Predictions of a model fitted to DFT (not first-principles results):

Within ML-r2SCAN+rVV10 with HSE06 band edges, P-62m TaN(10-11) on Pa-3 SrN2O6(100) (remark: this method failed a lab check) is found to have an n-type Schottky barrier height of 1.26 eV.
Within ML-HSE06+SOC, the Zn0.6875Mg0.3125O/In0.25Al0.625Ga0.125N heterojunction, pseudomorphic on GaN(0001) (remark: this method failed a lab check) is found to have a conduction band offset Ec(In0.25Al0.625Ga0.125N) − Ec(Mg0.3125Zn0.6875O) of -0.09 eV.
Se-Ge-Ga glass (18 at.% Ge and 2 at.% Ga, balance Se) was studied in ML-r2SCAN+rVV10 (remark: a learned potential made the glass), where its energy of formation from the elements equals -0.10 eV per atom.
Within an ML model of the study of adsorption in HSE06 (starting from r2SCAN's structures), monoclinic La2MgTiO6 (001) (C2/m) is found to have a ΔE_ads(OH) at the HSE06 level of 1.23 eV.
P-3m1 Ba5Ta4O15(0001) on P-3m1 CaZn2P2(10-11) was studied in ML-r2SCAN+rVV10 with HSE06 band edges, where its valence band offset Ev(Ba5Ta4O15) − Ev(CaZn2P2) equals -3.82 eV.
amorphous Na65B31In4 oxide was studied in ML-r2SCAN (remark: a learned potential made the glass), where its static relative permittivity εr equals 7.14.
Within ML-r2SCAN+rVV10, monoclinic Nb2Mo2O11 (C2) is found to have a shear modulus of elasticity of 52 GPa.
Within ML-r2SCAN+D3, amorphous Sb19Ge15Si17S49 (remark: a learned potential made the glass) is found to have a form. energy of -0.35 eV per atom.
Within ML-r2SCAN, rhombohedral GaSi2As3Pb6 (02-21) (R-3m) is found to have an E_vac − EF of 4.11 eV.
Within ML-r2SCAN+U on a learned potential's paths, migration of the oxygen vacancy in orthorhombic Fr2Rh3O4 (Fmmm) (path: the easiest) is found to have a migration barrier Em of 1.48 eV.
largely disordered Ba3Al on amorphous Al2O3 with 4.5 O/nm² between them was studied in ML-r2SCAN (remark: a learned potential made the glass; this method failed a lab check), where its EWF equals 2.99 eV.
Within ML-r2SCAN, quasi-harmonic to first order, tetragonal CaZn4Si3 (P4/mmm) is found to have an αV/3 at 300 K (r2SCAN) of 16.1 ppm/°C.